Estimated by a model fitted to DFT

compound  method  remark  result
In(101)/Ta-ended TaN(10−11) (tungsten carbide structure) interface  estimated r2SCAN+rVV10  this method has passed no lab check, and failed one on pairs that react  work of separation (WoS) 2.84 J/m²
TaAs(001) on Cr5B3(112)  estimated r2SCAN+rVV10  -  work of interfacial separation 5.05 J/m²
P-4m2 AlInAs2(112) [zincblende (110)] on Pna21 BiInO3(100)  estimated r2SCAN+rVV10  -  work of interfacial separation 1.51 J/m²
NbP(001) on PtSn(10-10)  estimated r2SCAN+rVV10  -  work of interfacial separation 2.91 J/m²